Q: What does ML-HSE06 with spin–orbit coupling give for AlAs/AlSb on InP(001) (remark: this method failed a lab check)?
A: The conduction band step from the first layer to the second layer is 0.3 eV.

Q: What does ML-r2SCAN with HSE06's shift give for silicon sodium strontium yttrium oxynitride glass (Si₀.₅₅Na₀.₂₆Sr₀.₁₃Y₀.₀₆O₀.₈₈₃N₀.₃₇₈) (remark: a learned potential made the glass; this method failed a lab check)?
A: The estimated band gap energy by the Tauc method is 4.9 eV.

Q: What does ML-r2SCAN+rVV10 with HSE06 band edges give for single-layer BiOCl supported on Cr(100) (remark: this method failed a lab check)?
A: The barrier height ΦBn is -0.4 eV.

Q: What does ML-r2SCAN+rVV10 with HSE06 band edges give for Pm-3m SmRh(100) on I4/mmm CsAuCl3(001) (remark: this method failed a lab check; 4f levels left out)?
A: The barrier height ΦBn is 0.0 eV.

Q: What does ML-DFT (r2SCAN) give for Sr2Mg3Zn2 (C2/m)?
A: The intrinsic resistivity at 300 K is 23 uOhm cm.

Q: What does ML-r2SCAN+rVV10, averaged at 300 K give for BeSe (F4̄3m)?
A: The mean hole effective mass mh* is 0.6 m0.

Q: What does an ML model of a dielectric-dependent hybrid with spin–orbit coupling give for the Ba₀.₅Pb₀.₅Sn₀.₇₅Ti₀.₂₅O₃–CaSnO₃ heterointerface, pseudomorphic on SrTiO₃(001) (remark: this method failed a lab check)?
A: The conduction band step from the first layer to the second layer is 0.1 eV.

Task: estimate the ML-DFT (r2SCAN) result for YNi₂SbO₆ (P6₃/mmc).
Answer: incompressibility 169 GPa